Estimated by a model fitted to DFT

According to ML-estimated r2SCAN+rVV10, MnIr(101) [P4/mmm] deposited on La2O3(0001) [P-3m1] (remark: this method failed a lab check: work of separation) has a work of separation per unit area of 1.46 J m-2. At the ML-estimated r2SCAN+rVV10 level, YNi2(111) [Fd-3m] deposited on TaN(11-20) [P-6m2] shows a work of separation per unit area of 3.78 J m-2. According to ML-estimated r2SCAN+rVV10, InSb(100) [F-43m] deposited on K2Se(111) [Fm-3m] has a work of separation per unit area of 0.46 J m-2. According to ML-estimated r2SCAN+rVV10, TiAl3(001) [I4/mmm] deposited on ZrH2(112) [I4/mmm] has a work of separation per unit area of 2.47 J m-2. At the ML-estimated r2SCAN+rVV10 level, AuSn(10-11) [P6_3/mmc] deposited on RbI(110) [Fm-3m] (remark: this method failed a lab check: work of separation) shows a work of separation per unit area of 0.41 J m-2. According to ML-estimated r2SCAN+rVV10, P63/mmc Nb2AlC(0001) on P6/mmm SrAg5(0001) has a work of separation per unit area of 2.95 J m-2. At the ML-estimated r2SCAN+rVV10 level, WP2(010) [Cmc2_1] deposited on NiAs(10-10) [P6_3/mmc] shows a work of separation per unit area of 1.24 J m-2. According to ML-estimated r2SCAN+rVV10, P63/mmc CrSb(0001) on Fd-3m Bi2Ru2O7(111) has a work of separation per unit area of 2.94 J m-2.